Approximate values from a learned model for known or invented materials:

With ML-r2SCAN+rVV10 with HSE06 band edges, we obtain for LiTaO₃(101̄0) with a W(110) overlayer an electron barrier of 1.03 eV.

Calculations on Hf-terminated SrHfO₃(010) with a Rh(001) overlayer with ML-r2SCAN+rVV10 with HSE06 band edges yield an electron barrier of 2.93 eV.

Calculations on Li₂SiO₃(100) with a NiAl(110) overlayer with ML-r2SCAN+rVV10 with HSE06 band edges yield an electron barrier of 3.24 eV.

With ML-r2SCAN+rVV10 with HSE06 band edges, we obtain for CaO(001) with a Zr(0001) overlayer an electron barrier of 1.22 eV.

Calculations on Li₂O(110) with a Sb(0001) overlayer with ML-r2SCAN+rVV10 with HSE06 band edges yield an electron barrier of 4.51 eV.

With ML-r2SCAN+rVV10 with HSE06 band edges, we obtain for Cu3Au(111) on InTaO4(010) (wolframite structure) an electron barrier of 2.10 eV.

With ML-r2SCAN+rVV10 with HSE06 band edges, we obtain for MgWO₄(010) with a CuPd(110) overlayer an electron barrier of 1.14 eV.

With ML-r2SCAN+rVV10 with HSE06 band edges, we obtain for LaScO₃(100) with a Pt₃Sn(111) overlayer an electron barrier of 3.02 eV.

With ML-r2SCAN+rVV10 with HSE06 band edges, we obtain for MoO₃(100) with a Sc(0001) overlayer an electron barrier of 0.47 eV.

With ML-r2SCAN+rVV10 with HSE06 band edges, we obtain for Hf(0001) on BaO-ended BaZrO3(001) (cubic perovskite structure) an electron barrier of 0.47 eV.

Calculations on K-terminated KMgF₃(001) with an In(101) overlayer with ML-r2SCAN+rVV10 with HSE06 band edges yield an electron barrier of 4.47 eV.

With ML-r2SCAN+rVV10 with HSE06 band edges, we obtain for PbO(001) with a Zn(0001) overlayer an electron barrier of 0.92 eV.

With ML-r2SCAN+rVV10 with HSE06 band edges, we obtain for Y₂SiO₅(1̄11) with a Mg(0001) overlayer an electron barrier of 1.89 eV.

Calculations on Ca-terminated CaZrO₃(010) with a Ru(0001) overlayer with ML-r2SCAN+rVV10 with HSE06 band edges yield an electron barrier of 2.07 eV.

Calculations on K-terminated KMgF₃(001) with an Os(0001) overlayer with ML-r2SCAN+rVV10 with HSE06 band edges yield an electron barrier of 6.05 eV.

Calculations on Li₂CO₃(001) with a Cr(110) overlayer with ML-r2SCAN+rVV10 with HSE06 band edges yield an electron barrier of 3.15 eV.